Learned estimates of DFT results (not first-principles results):

orthorhombic perovskite NaVF₃, at 300 K by ML-r²SCAN+U → lattice thermal conductivity of a polycrystal with 100 nm grains 2.4 W/m-K
Bi₃O₄Cl [C2/c], at 300 K by ML-r²SCAN → lattice thermal conductivity of a polycrystal with 100 nm grains 1.0 W/m-K
RbTlUSe3 [P1], at 300 K by ML-r²SCAN+rVV10 → lattice thermal conductivity of a polycrystal with 100 nm grains 0.5 W/m-K
Cs2Fe2Ge2Te3Se3 [Cmcm], at 300 K by ML-r²SCAN+rVV10 → lattice thermal conductivity of a polycrystal with 100 nm grains 0.7 W/m-K
NbS3 [P21/m], at 300 K by ML-r²SCAN+rVV10 → lattice thermal conductivity of a polycrystal with 100 nm grains 5 W/m-K
BaMnS₂ [P2₁/c], at 300 K by ML-r²SCAN+rVV10 → lattice thermal conductivity of a polycrystal with 100 nm grains 1.4 W/m-K
Zn₃Sn₂O₇ [Cmc2₁], at 300 K by ML-r²SCAN → lattice thermal conductivity of a polycrystal with 100 nm grains 3.6 W/m-K
C₉H₁₂O₃S [P2₁], at 300 K by ML-r²SCAN → lattice thermal conductivity of a polycrystal with 100 nm grains 1.2 W/m-K
Zn₃Lu₄O₉ [R3], at 300 K by ML-r²SCAN → lattice thermal conductivity of a polycrystal with 100 nm grains 2.6 W/m-K
RbCuUS₃ [Cmcm], at 300 K by ML-r²SCAN+rVV10 → lattice thermal conductivity of a polycrystal with 100 nm grains 2.0 W/m-K
SrCaBeSbAs [P-1], at 300 K by ML-r²SCAN+rVV10 → lattice thermal conductivity of a polycrystal with 100 nm grains 2.3 W/m-K
NaBiMgWO₆ [P2₁], at 300 K by ML-r²SCAN → lattice thermal conductivity of a polycrystal with 100 nm grains 1.7 W/m-K
LiTh₂OsO₆ [P2₁/c], at 300 K by ML-r²SCAN → lattice thermal conductivity of a polycrystal with 100 nm grains 2.5 W/m-K
Ca₂NH [R3̄m], at 300 K by ML-r²SCAN → lattice thermal conductivity of a polycrystal with 100 nm grains 7 W/m-K
KCsAl₂O(PO₄)₂ [Pnma], at 300 K by ML-r²SCAN → lattice thermal conductivity of a polycrystal with 100 nm grains 1.1 W/m-K
Cl2Te [P4/nmm], at 300 K by ML-r²SCAN+rVV10 → lattice thermal conductivity of a polycrystal with 100 nm grains 1.0 W/m-K
KGeClF₂ [P2₁/m], at 300 K by ML-r²SCAN → lattice thermal conductivity of a polycrystal with 100 nm grains 0.8 W/m-K
TmGa₂W₃Br₃O₁₂ [Imma], at 300 K by ML-r²SCAN → lattice thermal conductivity of a polycrystal with 100 nm grains 1.5 W/m-K
Sn₃PoSe₈ [C222₁], at 300 K by ML-r²SCAN+rVV10 → lattice thermal conductivity of a polycrystal with 100 nm grains 0.9 W/m-K
Mn₄HgS₅ [R3m], at 300 K by ML-r²SCAN → lattice thermal conductivity of a polycrystal with 100 nm grains 2.0 W/m-K
In₃GaGe₁₀N₁₆ [P1], at 300 K by ML-r²SCAN → lattice thermal conductivity of a polycrystal with 100 nm grains 7 W/m-K
KNa₄TlF₈ [C2/c], at 300 K by ML-r²SCAN → lattice thermal conductivity of a polycrystal with 100 nm grains 1.3 W/m-K
ScCrFeO₄ [I4̄2m], at 300 K by ML-r²SCAN+rVV10 → lattice thermal conductivity of a polycrystal with 100 nm grains 9 W/m-K
Sr₈O₇(O₂) [R3̄m], at 300 K by ML-r²SCAN+U → lattice thermal conductivity of a polycrystal with 100 nm grains 2.7 W/m-K
Sr6Ca4I5N5 [Pmc21], at 300 K by ML-r²SCAN → lattice thermal conductivity of a polycrystal with 100 nm grains 1.1 W/m-K
LuCuW2O8 [P2/c], at 300 K by ML-r²SCAN → lattice thermal conductivity of a polycrystal with 100 nm grains 1.5 W/m-K
Zn₂TeSe [R3m], at 300 K by ML-r²SCAN+rVV10 → lattice thermal conductivity of a polycrystal with 100 nm grains 6 W/m-K
CsNaGeF₆ [P1], at 300 K by ML-r²SCAN → lattice thermal conductivity of a polycrystal with 100 nm grains 0.6 W/m-K
Cu₂ZnSiC₃S [Cm], at 300 K by ML-r²SCAN → lattice thermal conductivity of a polycrystal with 100 nm grains 5 W/m-K
FrGd₂CuSe₄ [Cmcm], at 300 K by ML-r²SCAN+rVV10 → lattice thermal conductivity of a polycrystal with 100 nm grains 1.4 W/m-K
MnFeF₆ [P3̄], at 300 K by ML-r²SCAN+U → lattice thermal conductivity of a polycrystal with 100 nm grains 5 W/m-K
Ag2CdSnS4 [Pmn21], at 300 K by ML-r²SCAN+rVV10 → lattice thermal conductivity of a polycrystal with 100 nm grains 0.6 W/m-K